Machine-learning estimates, not calculations

Crystal  Functional  Remark  Work of separation W_sep [J/m²]
Fm-3m NdTe(100) on I4/mmm Ca4P2O(001)  ML-predicted r²SCAN+rVV10  this method failed a lab check: work of separation  1.2
Pm-3n V3Sn(111)/Fm-3m La(111)  ML-predicted r²SCAN+rVV10  -  2.8
P6422 TaSi2(0001)/Fm-3m K2Se(111)  ML-predicted r²SCAN+rVV10  this method failed a lab check: work of separation  0.5
Mg(0001)–PbF2(111) interface  ML-predicted r²SCAN+rVV10  this method failed a lab check: a work of adhesion's change between two substrates  0.7